crystal & symmetry & system & functional & remark & result \\
\hline
AgBr$_2$F$_{12}$N$_3$O$_3$ & P$\bar{1}$, triclinic & - & ML-r2SCAN & - & high-frequency dielectric constant ε$_∞$ (r2SCAN) 2.7 \\
MgNa$_2$S$_2$(010) & Ibam, orthorhombic & - & ML-r2SCAN & - & valence band maximum below the vacuum level 5.0 eV \\
amorphous SiO2/HfO2 with an oxide layer of 50% V and 50% P & - & - & ML-r2SCAN & a learned potential made the glass; this method failed a lab check; the HfO2 is largely crystalline & V$_t$ shift -0.37 V \\
C$_5$Mo$_3$Th$_2$ & P$\bar{6}$m2, hexagonal & - & ML-LDA & - & formation energy per atom -0.3 eV per atom \\
As$_2$CdSn(001) & I$\bar{4}$2d, tetragonal & from the bulk band edges & ML-HSE06 & - & valence band maximum below the vacuum level 5.1 eV \\
Al$_{14}$Mg$_3$O$_{24}$ & Cm, monoclinic & - & ML-r2SCAN & - & hole effective mass m$_p$* 8 m0 \\
LaAgTe2 & P-421m & - & ML-HSE06 & - & electronic part of the relative permittivity (ε$_{el}$) 9 \\
C14H12IN3O6 & P-1 & - & ML-r2SCAN+rVV10 & - & hole effective mass m$_p$* 9 m0 \\
CsMgSmTe$_3$ & Cmcm, orthorhombic & - & ML-r2SCAN+rVV10 & without LO-TO splitting & maximum zone-center phonon frequency (no LO-TO splitting) 273 1/cm \\
SrZrO$_3$/KNbO$_3$ interface on KNbO$_3$(001) & - & - & an ML model of a dielectric-dependent hybrid+SOC & this method failed a lab check & CBM of KNbO$_3$ relative to SrZrO$_3$ -2.6 eV \\
Al (111) deposited on Hf-terminated SrHfO$_3$ (010) & - & - & ML-r2SCAN+rVV10 with HSE06 band edges & - & barrier height Φ$_{Bn}$ 1.7 eV \\
Mo$_2$B/Si (001) metal-semiconductor junction, with segregated N & - & - & ML-r2SCAN & - & interface energy 1.0 J/m2 \\
glassy aluminum germanium titanium oxide (Ge/(Al+Ge+Ti) = 0.31, Ti/(Al+Ge+Ti) = 0.31) & - & - & ML-r2SCAN+rVV10 & a learned potential made the glass & per-atom formation energy -2.7 eV per atom \\
Si$_{0.3125}$Ge$_{0.6875}$/Si$_{0.59375}$Ge$_{0.34375}$Sn$_{0.0625}$ interface on Si(001) & - & - & ML-HSE06+SOC & this method failed a lab check & CBM of Si$_{0.59375}$Ge$_{0.34375}$Sn$_{0.0625}$ relative to Si$_{0.3125}$Ge$_{0.6875}$ -0.1 eV \\
Os (0001) deposited on YAlO$_3$ (100) & - & - & ML-r2SCAN+rVV10 with HSE06 band edges & - & barrier height Φ$_{Bn}$ 3.5 eV \\
Pb2MgWO6 & P-1 & - & ML-HSE06 & - & estimated E$_g$ 3.4 eV \\
Hf$_2$Si (211) (I4/mcm)/HgF$_2$ (111) (Fm$\bar{3}$m) Schottky contact & - & - & ML-r2SCAN+rVV10 with HSE06 band edges & this method failed a lab check & barrier height Φ$_{Bn}$ -0.3 eV \\
Cd$_4$O$_5$Sr(110) & I4/m, tetragonal & - & ML-r2SCAN & - & valence band maximum below the vacuum level 4.5 eV \\
glassy tellurium barium oxide (Ba/(Te+Ba) = 0.46) & - & - & ML-r2SCAN & a learned potential made the glass & static k value 13 \\
glassy aluminum tantalum silicon oxide (Ta/(Al+Ta+Si) = 0.44, Si/(Al+Ta+Si) = 0.12) & - & - & ML-HSE06 & a learned potential made the glass & estimated electronic gap counting tail states 4.9 eV \\
Bi$_3$PuS$_8$Tl$_3$ & P$\bar{1}$, triclinic & - & ML-r2SCAN+rVV10 & - & hole effective mass m$_p$* 1.1 m0 \\
In$_{0.875}$Ga$_{0.125}$As/Al$_{0.875}$Ga$_{0.125}$As interface on AlAs(001) & - & - & ML-HSE06+SOC & this method failed a lab check & VBM of In$_{0.875}$Ga$_{0.125}$As relative to Al$_{0.875}$Ga$_{0.125}$As 0.8 eV \\
GaAs$_{0.5}$Sb$_{0.5}$/In$_{0.875}$Al$_{0.125}$As$_{0.0625}$P$_{0.9375}$ interface on InP(001) & - & - & ML-HSE06+SOC & this method failed a lab check & VBM of GaAs$_{0.5}$Sb$_{0.5}$ relative to In$_{0.875}$Al$_{0.125}$As$_{0.0625}$P$_{0.9375}$ 0.8 eV \\
AgCdGaIn & P3m1, trigonal & - & ML-r2SCAN & - & electron-phonon resistivity at 300 K 13 μΩ-cm \\
fcc Sc(111) & - & - & ML-r2SCAN & - & electron work function 3.7 eV \\
AlCr$_4$NaS$_8$ & Pm, monoclinic & - & ML-HSE06 & - & estimated E$_g$ 2.4 eV \\
Al impurity in Pt at T = 500 K & - & - & ML-r2SCAN & - & free energy of solute segregation to grain boundaries 0.0 eV \\
Al$_{0.75}$Ga$_{0.25}$As$_{0.375}$Sb$_{0.625}$/Al$_{0.4375}$Ga$_{0.5625}$As$_{0.5}$Sb$_{0.5}$ interface on InP(001) & - & - & ML-HSE06+SOC & this method failed a lab check & VBM of Al$_{0.75}$Ga$_{0.25}$As$_{0.375}$Sb$_{0.625}$ relative to Al$_{0.4375}$Ga$_{0.5625}$As$_{0.5}$Sb$_{0.5}$ 0.0 eV \\
Cr$_3$K$_4$Na$_6$Ni$_2$Te$_{10}$ & P$\bar{1}$, triclinic & substitutional P impurity at the Cr site & an ML model of the study of a defect (r2SCAN, against HSE06's band edges, with one trapped carrier's self-interaction removed) & further charges may be stable & defect formation enthalpy at mid-gap E$_F$ under the growth conditions most favourable to the defect 1.4 eV \\
BaCa$_2$H$_{14}$Ti$_2$ & I4/mmm, tetragonal & temperature: 300 K & ML-r2SCAN & - & isotope-pure lattice thermal conductivity (LTC) 8 W m-1 K-1 \\
HgCd2Te3 & Cmc21 & (010) surface & ML-r2SCAN & - & valence band maximum below the vacuum level 5.4 eV \\
layered antiperovskite I$_2$Na$_4$O & - & migration of the Na interstitial, ion charge: 1, path: the easiest & ML-r2SCAN on a learned potential's paths & - & diffusion barrier 0.4 eV \\